Predictions of a model fitted to DFT for materials that may not exist.

formula  theory  remark  electron barrier [eV]
Pnnm NiSb2(010) on Cmc21 Mg2PN3(100)  ML-r²SCAN+rVV10 with HSE06 band edges  this method failed a lab check  3.92